Learned estimates of DFT results for possibly hypothetical materials (not simulated directly)

According to ML-r2SCAN+rVV10, ordered CaZn$_{0.25}$Cd$_{1.75}$Sb$_{2}$ (Pnma) has a bulk modulus of 45.9 GPa.
At the ML-r²SCAN level, AlCoVB$_{6}$ (Pbam) shows a bulk modulus of 243 GPa.